# Estimates from a network trained on simulations (not first-principles results)

crystal & symmetry & system & method & remark & result \\
\hline
glassy Y₀.₆₃Si₀.₃₇O₁.₂N₀.₃₂ & - & - & an ML model of a learned potential & - & volumetric mass density 4.41 g/cm^3 \\
BaCa2F6 & Fddd & - & ML-r2SCAN meta-GGA & - & predicted bandgap energy 7.38 eV \\
amorphous Al53Se47 oxide & - & - & an ML model of a learned potential & - & volumetric mass density 3.26 g/cm^3 \\
6H-SiC(000-1) covered by Ta₂Co & - & - & ML-r²SCAN with HSE06 band edges & this method failed a lab check & electron barrier height 1.25 eV \\
glassy S₅₇Te₁₉Ga₁₂Sb₁₂ & - & - & ML-r²SCAN+D3 & a learned potential made the glass & predicted electronic gap not counting tail states 1.13 eV \\
KNdTe₂(10-14) [R-3m]/ZrSe₃(001) [P2₁/m] & - & - & ML-r²SCAN+rVV10 with HSE06 band edges & 4f levels left out & valence band step from the substrate to the film 0.80 eV \\
Sn2VO5 & Cc & neutral O vacancy, O-rich & ML-r²SCAN+U & - & defect formation enthalpy ΔHf 3.71 eV \\
glassy P₂O₅-TiO₂ (36.1 mol% TiO₂, balance P₂O₅) & - & - & ML-r²SCAN+rVV10 & a learned potential made the glass & Young's modulus (Y) 62 GPa \\
Gd1 Sb1 Te3 & No. 160 & (11-23) slab, from the bulk band edges & ML-HSE06 hybrid DFT & - & ionization energy 5.01 eV \\
As1 Au2 Cu7 Pd2 Y1 & No. 160 & (01-18) slab & ML-r2SCAN meta-GGA & - & γ_surf 1.30 J m⁻² \\
double perovskite Ca₂ZnWO₆ & - & - & ML-HSE06 hybrid DFT & - & predicted bandgap energy 4.63 eV \\
Cd2SnSe4 & I-4 & P on Sn's site & ML-r²SCAN+rVV10 with HSE06 band edges & further charges may be stable & (0/+) thermodynamic transition level above the valence band edge 1.47 eV \\
β-Al₀.₇₅In₀.₂₅GaO₃/β-Al₁.₂₅In₀.₂₅Ga₀.₅O₃ heterojunction, (001) orientation, at the in-plane lattice constant of β-Al₁.₂₅In₀.₂₅Ga₀.₅O₃ & - & - & an ML model of a dielectric-dependent hybrid+SOC & this method failed a lab check & valence band step from the second layer to the first layer 0.19 eV \\
O4 Sm1 Ta1 & No. 15 & - & ML-r²SCAN+rVV10 & - & bulk modulus B0 161 GPa \\
amorphous SiO₂/HfO₂ gate stack with 75% Tb–25% Ac oxide dipole layer & - & - & ML-r2SCAN meta-GGA & a learned potential made the glass; this method failed a lab check; the HfO2 is largely crystalline & change in threshold voltage -0.466 V \\
O4 Sr1 Zn3 & No. 8 & Ti on the Sr site (Ti(Sr)) & ML-DD-RSH-CAM & further charges may be stable & (0/+) thermodynamic transition level above the valence band edge 4.01 eV \\
Mg1 Sc5 Ta4 & No. 123 & - & ML-r2SCAN meta-GGA & - & formation energy 0.09 eV/atom \\
CaHfO3/Ca0.5Pb0.5SnO3 on BiInO3(001) & - & - & an ML model of a dielectric-dependent hybrid+SOC & this method failed a lab check & valence band step from the second layer to the first layer -0.93 eV \\
c-BN(001) covered by PtIn₂ & - & - & ML-r²SCAN with HSE06 band edges & this method failed a lab check & electron barrier height 3.27 eV \\
Ag4 Ga2 La3 & No. 66 & - & ML-r²SCAN+rVV10, quasi-harmonic to first order & - & αV/3 at room temperature (r2SCAN) 14.7 ppm/°C \\
B4 Cs2 Ge1 Li1 Na3 S13 & No. 2 & - & ML-r²SCAN+rVV10 & - & predicted bandgap energy 2.74 eV \\
Ge3 N7 Ti8 Y2 & No. 187 & (11-20) slab & ML-r2SCAN meta-GGA & - & WF 3.22 eV \\
kieserite (MgSO₄·H₂O) & - & N on the O site (N(O)) & ML-r²SCAN with HSE06 band edges & further charges may be stable & (0/+) thermodynamic transition level above the valence band edge 1.19 eV \\
As1 In1 Mg3 S3 & No. 156 & (11-20) slab & ML-r²SCAN+rVV10 & - & ionization energy 5.47 eV \\